Machine-learning estimates, not calculations

At the estimated r2SCAN+rVV10 level, hexagonal cobalt(10-10)/neodymium diselenide (10-2) (remark: this method failed a lab check: work of separation) shows a work of separation W_sep of 2.1 J/m^2.
According to estimated r2SCAN+rVV10, titanium(0001) on a boron nitride (110) (zinc blende type) substrate (remark: this method failed its lab check) has a work of separation W_sep of 3.7 J/m^2.
At the estimated r2SCAN+rVV10 level, magnesium hydride (101)/Ge₂ON₂(010) shows a work of separation W_sep of 1.9 J/m^2.
According to estimated r2SCAN+rVV10, titanium disilicide (010) [Cmcm]/lutetium oxide (100) (remark: this method failed a lab check: work of separation) has a work of separation W_sep of 1.4 J/m^2.
According to estimated r2SCAN+rVV10, osmium(0001)/NaRhO₂(0001) (remark: this method failed a lab check: work of separation) has a work of separation W_sep of 1.1 J/m^2.
At the estimated r2SCAN+rVV10 level, Ti₂GaN(0001)/TmTl(100) shows a work of separation W_sep of 3.4 J/m^2.
According to estimated r2SCAN+rVV10, P-62m Pd2Si(0001) on Pm-3m SrHg(111) has a work of separation W_sep of 2 J/m^2.
According to estimated r2SCAN+rVV10, Zr₂InN(10-10)/Ca₃VN₃(100) (remark: this method failed a lab check: work of separation) has a work of separation W_sep of 0.8 J/m^2.
According to estimated r2SCAN+rVV10, P-6m2 TaN(10-10) on Pm-3m VRh3(110) has a work of separation W_sep of 3 J/m^2.
According to estimated r2SCAN+rVV10, strontium stannate (001)/yttrium platinum antimonide (110) has a work of separation W_sep of 2 J/m^2.
At the estimated r2SCAN+rVV10 level, tantalum monoboride (010)/ScAlN₂(010) [wurtzite (10-10)] (remark: this method failed a lab check: work of separation) shows a work of separation W_sep of 2.9 J/m^2.
At the estimated r2SCAN+rVV10 level, AgScSe₂(0001)/Cu₂CdSiSe₄(010) shows a work of separation W_sep of 0.8 J/m^2.
According to estimated r2SCAN+rVV10, P42/n Zr3Ge(100) on Pbcn CaNb2O6(100) (remark: this method failed a lab check: work of separation) has a work of separation W_sep of 1.3 J/m^2.
According to estimated r2SCAN+rVV10, R-3m KYS2(10-14) on P21/c As2Se3(010) has a work of separation W_sep of 0.4 J/m^2.
At the estimated r2SCAN+rVV10 level, NbGa₃(101)/PrCd(100) shows a work of separation W_sep of 2.8 J/m^2.
According to estimated r2SCAN+rVV10, P63/mmc Sr(10-10) on Fm-3m TiC(100) has a work of separation W_sep of 1.5 J/m^2.
According to estimated r2SCAN+rVV10, tetragonal barium titanate (100)/cadmium chloride (0001) has a work of separation W_sep of 0.4 J/m^2.
According to estimated r2SCAN+rVV10, R32 Ni3S2(10-11) on P21/m HfTe3(001) has a work of separation W_sep of 0.7 J/m^2.
According to estimated r2SCAN+rVV10, I4/mmm WSi2(001) on Pa-3 CuS2(110) has a work of separation W_sep of 1.8 J/m^2.
At the estimated r2SCAN+rVV10 level, YRh₂(100)/rhombohedral lanthanum aluminate (01-12) (remark: this method failed a lab check: work of separation) shows a work of separation W_sep of 3 J/m^2.
According to estimated r2SCAN+rVV10, Co₂Al₉(001)/sodium arsenide (0001) (remark: this method failed a lab check: work of separation) has a work of separation W_sep of 1 J/m^2.
At the estimated r2SCAN+rVV10 level, cobalt(0001) on a tugarinovite-structured molybdenum dioxide (100) substrate (remark: this method has passed no lab check, and failed one on pairs that react) shows a work of separation W_sep of 2.1 J/m^2.
At the estimated r2SCAN+rVV10 level, fcc cobalt(100)/hafnium diboride (0001) shows a work of separation W_sep of 5.2 J/m^2.
At the estimated r2SCAN+rVV10 level, Hf₃Te₂(001)/rhombohedral gallium oxide (01-12) (remark: this method failed a lab check: work of separation) shows a work of separation W_sep of 0.5 J/m^2.
According to estimated r2SCAN+rVV10, aluminum antimonide (100)/tetracalcium trialuminate (100) has a work of separation W_sep of 1.1 J/m^2.
At the estimated r2SCAN+rVV10 level, Y₆WO₁₂(10-11)/copper zinc germanium sulfide (110) shows a work of separation W_sep of 1.2 J/m^2.
According to estimated r2SCAN+rVV10, Fm-3m Cs2GeF6(110) on R-3m RbYS2(10-14) has a work of separation W_sep of 0.4 J/m^2.
According to estimated r2SCAN+rVV10, iron(110) on a VSi-terminated A15-structured trivanadium silicide (001) substrate (remark: this method has passed no lab check, and failed one on pairs that react) has a work of separation W_sep of 4.7 J/m^2.
According to estimated r2SCAN+rVV10, tungsten disulfide (0001)/Bi₂OS₂(001) has a work of separation W_sep of 0.4 J/m^2.
At the estimated r2SCAN+rVV10 level, tetragonal yttrium disilicide (001)/beryllium selenide (110) (remark: this method failed a lab check: work of separation) shows a work of separation W_sep of 0.3 J/m^2.
At the estimated r2SCAN+rVV10 level, P63/mmc PdTe(0001) on P-3m1 SrMg2Sb2(0001) (remark: this method failed a lab check: work of separation) shows a work of separation W_sep of 1.7 J/m^2.
At the estimated r2SCAN+rVV10 level, AlTi₄N₃(0001)/RbSmO₂(10-14) (remark: this method failed a lab check: work of separation) shows a work of separation W_sep of 1.5 J/m^2.